Estimated by a model fitted to DFT

[ML-predicted r²SCAN+rVV10] Pnma LaYO3(100) on P-4m2 AlInAs2(001) [zincblende (100)]: work of separation = 0.96 J/m²
[ML-predicted r²SCAN+rVV10] Pm-3m YbIn(111) on Pm-3m PrHg(111): work of separation = 2.49 J/m²